Properties predicted by machine learning for real and hypothetical materials.

Formula; Symmetry; Case; Method; Remark; Result
CdSnSbP; #9; Ni(Sn); an ML model of the study of a defect (r2SCAN+rVV10, against HSE06's band edges); further charges may be stable; defect's formation energy in mid-gap, under the growth that favours it 2.05 eV
RbCdBr3; #122; V(Rb), at the chemical potential limit most favorable to the defect; ML-r2SCAN+rVV10 with HSE06 band edges; further charges may be stable; formation energy with Fermi level in mid gap 0.65 eV
BaO; #225; H(i), at the chemical potential limit most favorable to the defect; ML-r2SCAN with HSE06 band edges; further charges may be stable; formation energy with Fermi level in mid gap 0.43 eV
SnSiO4; P3121; interstitial Si, in the growth that favours it most; ML-r2SCAN with HSE06 band edges; further charges may be stable; formation energy with Fermi level in mid gap 3.18 eV
Tl3Ga7P18; #10; O(P), at the chemical potential limit most favorable to the defect; ML-r2SCAN with HSE06 band edges; further charges may be stable; formation energy with Fermi level in mid gap 1.90 eV
NaCaP; #216; Li(P); an ML model of the study of a defect (r2SCAN, against HSE06's band edges); further charges may be stable; defect's formation energy in mid-gap, under the growth that favours it 1.59 eV
CuScSe2; #12; B(i), at the chemical potential limit most favorable to the defect; ML-r2SCAN with HSE06 band edges; further charges may be stable; formation energy with Fermi level in mid gap 3.48 eV
orthorhombic SrBi2Nb2O9; -; S(O), at the chemical potential limit most favorable to the defect; ML-r2SCAN with HSE06 band edges; further charges may be stable; formation energy with Fermi level in mid gap 1.93 eV